Estimates, from a fitted model

# ML-estimated coefficient of linear thermal expansion [10⁻⁶/K]; ML-estimated melting point [K]; ML-estimated mean atomic volume [Å³ per atom]
Co0.52Cu0.48S is 9, 1332, 16.07
Fe0.34Pt0.66 is 11, 1854, 14.25
SnTi6Te10 is 15, 1382, 25.7
La5Cu2Al3 is 13, 1066, 26.5
CoTi6SiC4 is 10, 2359, 11.63
Mo6LaSe8 is 13, 1613, 20.8
Nb0.08Ti0.92 is 10, 1659, 17.58
Al2Se3O12 [R-3c] is 12, 1013, 12.84
Lu1.98Yb0.02O3 is 7.8, 2727, 14.09
Hf4NbC5 is 7.6, 3952, 12.32
V5Nb3HoNa3O23 is 8, 1399, 13.76
K3P5F28 is 35, 352, 14.40
AuNdO3 is 10, 1728, 14.27